Approximate values: calculated results with some random noise added.

Based on approximate r2SCAN+rVV10 with HSE06 band edges, the band offset CBM(PtSeS) − CBM(WTeSe) for a bilayer with PtSeS on top of WTeSe is estimated at -0.27 eV.
Within approximate r2SCAN+rVV10 with HSE06 band edges, the band offset CBM(MgCl2) − CBM(HfS2) for a bilayer with MgCl2 on top of HfS2 comes to 3.6 eV.
Result for a bilayer with PtTeSe on top of GaS, approximate r2SCAN+rVV10 with HSE06 band edges level, band offset CBM(PtTeSe) − CBM(GaS): about -0.86 eV.
Estimated band offset CBM(SbI3) − CBM(GaSe) for a bilayer with SbI3 on top of GaSe (approximate r2SCAN+rVV10 with HSE06 band edges): -0.9 eV.
In the case of a bilayer with ZrNBr on top of Bi2Te3, the band offset CBM(ZrNBr) − CBM(Bi2Te3) from approximate r2SCAN+rVV10 with HSE06 band edges is about 0.33 eV.
Entry for a bilayer with PtTe2 on top of Mo0.75W0.25S2: approximate r2SCAN+rVV10 with HSE06 band edges band offset CBM(PtTe2) − CBM(Mo0.75W0.25S2) = 0.5 eV.
If you need the band offset CBM(In2Se3-oct) − CBM(PtO2) for In2Se3-oct on PtO2, approximate r2SCAN+rVV10 with HSE06 band edges gives about -0.6 eV.
If you need the band offset CBM(PtSe2) − CBM(WTeS) for PtSe2 on WTeS, approximate r2SCAN+rVV10 with HSE06 band edges gives 0.68 eV.
